Properties predicted by machine learning for possibly hypothetical materials (not simulated directly)

Cs2RbBiTe3 (P213) (temperature: 300) was studied in ML-r2SCAN+rVV10, where its mean lattice thermal conductivity with one isotope of each element at 300 K by the Boltzmann equation in r2SCAN equals 0.240 W/(m K). Ba$_{16}$HfCu$_2$Ge$_5$Rh (R$\bar{3}$m) was studied in ML-r²SCAN, where its formation energy equals -0.33 eV/atom. Within ML-HSE06 + SOC, the Al$_{0.0625}$Ga$_{0.9375}$As$_{0.5}$Sb$_{0.5}$/In$_{0.125}$Al$_{0.875}$As$_{0.6875}$Sb$_{0.3125}$ interface, strained to In$_{0.375}$Ga$_{0.625}$As (001) (remark: this method failed a lab check) is found to have an electron barrier from the first layer into the second of 0.22 eV. A neutral gallium monovacancy in Al$_2$Ga$_3$Pt$_5$ (Pnma) (Ga-rich growth conditions) was studied in ML-r²SCAN, where its formation energy equals 1.61 eV.